Estimates from a network trained on simulations for known or invented materials:

| formula | space group | theory | result |
|---|---|---|---|
| Y$_3$GeN$_4$F | #62 | ML-r²SCANh | optical permittivity ε$_{opt}$ 5.45 |
| In$_2$Si$_2$GeN$_2$O$_6$ | #2 | ML-HSE06, on the structure from r²SCAN+U | optical permittivity ε$_{opt}$ 3.51 |
| HgBeTe2 | Pna21 | ML-HSEsol | optical permittivity ε$_{opt}$ 8.6 |
| BP$_3$O$_6$N$_2$ | #5 | ML-DFT-r2SCAN | ε$_∞$ (r2SCAN) 2.87 |
| Ba$_3$ZnRuO$_6$ | #15 | ML-DFT-HSE06 | optical permittivity ε$_{opt}$ 4.41 |
| Pb$_2$MgMnO$_6$ | #225 | ML-DFT-r2SCAN | optical permittivity ε$_{opt}$ 7.65 |
| CaMgGe2S4 | P21/m | ML-DFT-HSE06 | optical permittivity ε$_{opt}$ 8.1 |
| Cs$_2$AgVTe$_4$ | #70 | ML-DFT-r2SCAN | optical permittivity ε$_{opt}$ 6.27 |
| BiTiNbO$_6$ | #4 | ML-DFT-HSE06 | optical permittivity ε$_{opt}$ 5.42 |
| MgAlH$_5$ | #14 | ML-DFT-HSE06 | optical permittivity ε$_{opt}$ 3.79 |
| In$_5$As$_3$Se$_3$ | #8 | ML-DFT-r2SCAN | ε$_∞$ (r2SCAN) 9.2 |
| K$_2$CaAs$_2$O$_7$ | #14 | ML-DFT-r2SCAN | optical permittivity ε$_{opt}$ 2.61 |
| LaVOS$_2$ | #12 | ML-DFT-HSE06 | optical permittivity ε$_{opt}$ 7.16 |
| NaSrPS$_4$ | #11 | ML-DFT-r2SCAN | ε$_∞$ (r2SCAN) 4.04 |
| NaGe$_3$BO$_8$ | #2 | ML-DFT-HSE06 | optical permittivity ε$_{opt}$ 2.77 |
| AgBeBO3 | P21/c | ML-PBE0 | optical permittivity ε$_{opt}$ 3.18 |
| ZnAlRhS$_4$ | #74 | ML-DFT-HSE06 | optical permittivity ε$_{opt}$ 7.38 |
| MgZrTaNbO8 | P-1 | ML-DFT-r2SCAN | optical permittivity ε$_{opt}$ 4.80 |
| Ba$_4$Sn$_3$As$_{11}$P$_3$ | #11 | ML-DFT-HSE06 | optical permittivity ε$_{opt}$ 10.1 |
| Sr$_3$Cu$_3$(AsO$_4$)$_4$ | #14 | ML-DFT-HSE06 | optical permittivity ε$_{opt}$ 3.13 |
| Rb6Mn2WBr12Cl2 | P-3 | ML-r²SCAN+U+rVV10 and HSE06 | optical permittivity ε$_{opt}$ 3.06 |
| Ca5P3F | P63/mcm | ML-DFT-HSE06 | optical permittivity ε$_{opt}$ 7.21 |
| Na3PO4 | P-43n | ML-DFT-HSE06 | optical permittivity ε$_{opt}$ 2.16 |
| Ga$_4$As$_3$P | #121 | ML-r²SCAN and r²SCAN+rVV10 | optical permittivity ε$_{opt}$ 10.8 |